Learned estimates of DFT results for possibly hypothetical materials.

Crystal  Symmetry  System  Functional  Remark  Result
In0.4375Al0.5625As0.375P0.625/InAlP (56.25% In) on Ge(110)  -  -  ML-HSE06 + spin-orbit coupling  this method failed a lab check  valence band offset ΔEv (positive if lower in In0.5625Al0.4375P) 0.18 eV
RhO2 on SiGe(110)  -  -  ML-r2SCAN with HSE06 band edges  this method failed a lab check  n-type SBH 0.71 eV
orthorhombic Ba2CuAu  Pmc2_1  (010) face  an ML model of the study of adsorption in HSE06 (starting from r2SCAN's structures)  -  hybrid-DFT (HSE06) adsorption energy for *O -1.52 eV
cubic Ga2CaO4  Fd-3m  (110) face, from the bulk band edges  ML-r2SCAN+U  -  ionization potential (IP) 5.92 eV
Be2Se2O7  Pmm2  -  ML-r2SCAN meta-GGA  -  K0 54 GPa
orthorhombic PtAlNbO6  Pbcn  -  ML-r2SCAN+rVV10  -  predicted energy band gap 1.56 eV
amorphous P48Fe47Hf5 oxide  -  -  ML-r2SCAN with HSE06's shift  a learned potential made the glass; this method failed a lab check  predicted optical band gap (Tauc) 4.30 eV
orthorhombic GeSe2 (germanium(IV) selenide)  Ibam  (010) face  ML-r2SCAN meta-GGA  -  r²SCAN adsorption energy of COOH 0.55 eV
a-Hf17.2La11Al8.4O63.4  -  -  ML-r2SCAN+rVV10  a learned potential made the glass  material density 7.20 g/cm³
1L GaTe in contact with Ag (100)  -  -  ML-r2SCAN+rVV10  -  unrelaxed interfacial cleavage energy 0.63 J/m²
triclinic Cs2GeTe3  P-1  -  ML-HSE06 hybrid DFT  -  enthalpy of formation -0.77 eV/atom
rhombohedral NH4YbCl3  R3  (0001) face  ML-r2SCAN meta-GGA  -  surface energy γ 0.18 J/m²